Surrogate-model predictions

Q: What does ML-r2SCAN+rVV10 give for CuPd(110) on CaF2(110) (fluorite structure) (remark: this method failed a lab check: a work of adhesion's change between two substrates)?
A: The ideal work of separation is 0.69 J m-2.

Q: What does ML-r2SCAN+rVV10 give for an orthorhombic LaAsTe(100)/tetragonal PbTiO3(100) junction?
A: The ideal work of separation is 1.38 J m-2.

Q: What does ML-r2SCAN+rVV10 give for P6/mmm YB2(10-11) on Pm-3m TlCl(110) (remark: this method failed a lab check: work of separation)?
A: The ideal work of separation is 1.07 J m-2.

Task: estimate the ML-r2SCAN+rVV10 result for a tetragonal TaO2(110)/orthorhombic ZrPtGe(100) junction.
Answer: ideal work of separation 2.4 J m-2

Task: estimate the ML-r2SCAN+rVV10 result for a hexagonal Tc(0001)/tetragonal BaHI(001) junction (remark: this method failed a lab check: work of separation).
Answer: ideal work of separation 0.78 J m-2

Q: What does ML-r2SCAN+rVV10 give for a CuZn(110) coating on B-terminated NbB2(0001) (remark: this method has passed no lab check, and failed one on pairs that react)?
A: The ideal work of separation is 2.8 J m-2.

Q: What does ML-r2SCAN+rVV10 give for P4/mbm V3B2(201) on P63/mmc Nb4AlC3(0001)?
A: The ideal work of separation is 5.16 J m-2.

Task: estimate the ML-r2SCAN+rVV10 result for a cubic Ni(110)/tetragonal AgAlS2(101) junction (remark: this method failed a lab check: work of separation).
Answer: ideal work of separation 1.96 J m-2

Task: estimate the ML-r2SCAN+rVV10 result for a tetragonal Cr5B3(101)/cubic Al(110) junction.
Answer: ideal work of separation 4.07 J m-2

Task: estimate the ML-r2SCAN+rVV10 result for Fm-3m Rh2P(111) on P3121 IrGe4(0001).
Answer: ideal work of separation 2.68 J m-2

Q: What does ML-r2SCAN+rVV10 give for a tetragonal ZnIn2Se4(100)/tetragonal CaHBr(001) junction?
A: The ideal work of separation is 0.14 J m-2.

Q: What does ML-r2SCAN+rVV10 give for a rhombohedral Pt3Te4(0001)/rhombohedral MgPdF6(01-12) junction (remark: this method failed a lab check: work of separation)?
A: The ideal work of separation is 0.6 J m-2.

Task: estimate the ML-r2SCAN+rVV10 result for a trigonal Ba3MgNb2O9(10-12)/cubic KZnF3(110) junction.
Answer: ideal work of separation 2.21 J m-2

Q: What does ML-r2SCAN+rVV10 give for a Ca(001) coating on LaScO3(001) (remark: this method failed a lab check: a work of adhesion's change between two substrates)?
A: The ideal work of separation is 1.22 J m-2.

Q: What does ML-r2SCAN+rVV10 give for P212121 GeF2(011) on F-43m CdSe(110)?
A: The ideal work of separation is 0.26 J m-2.

Task: estimate the ML-r2SCAN+rVV10 result for a cubic MgAl2O4(100)/orthorhombic ZnSb(100) junction.
Answer: ideal work of separation 0.99 J m-2

Task: estimate the ML-r2SCAN+rVV10 result for I4/mcm Hf2Si(101) on Fddd TiSi2(001).
Answer: ideal work of separation 3.27 J m-2

Task: estimate the ML-r2SCAN+rVV10 result for a cubic SmRh(110)/rhombohedral CdCN2(11-20) junction (remark: this method failed a lab check: work of separation).
Answer: ideal work of separation 1.84 J m-2

Q: What does ML-r2SCAN+rVV10 give for a rhombohedral Mo3Te4(01-12)/tetragonal V3B2(201) junction?
A: The ideal work of separation is 1.62 J m-2.

Q: What does ML-r2SCAN+rVV10 give for a cubic MgSe(100)/cubic InP(100) junction?
A: The ideal work of separation is 0.51 J m-2.

Task: estimate the ML-r2SCAN+rVV10 result for P4/mmm NbIr(100) on R-3m KDyS2(10-14) (remark: this method failed a lab check: work of separation).
Answer: ideal work of separation 1.84 J m-2

Q: What does ML-r2SCAN+rVV10 give for a monoclinic Nb2Se3(10-1)/orthorhombic CaCl2(100) junction (remark: this method failed a lab check: work of separation)?
A: The ideal work of separation is 0.22 J m-2.

Task: estimate the ML-r2SCAN+rVV10 result for a cubic TmMg(100)/cubic SrS(100) junction (remark: this method failed a lab check: work of separation).
Answer: ideal work of separation 0.92 J m-2

Q: What does ML-r2SCAN+rVV10 give for a tetragonal TaRu(101)/orthorhombic RuAl2(111) junction (remark: this method failed a lab check: work of separation)?
A: The ideal work of separation is 3.44 J m-2.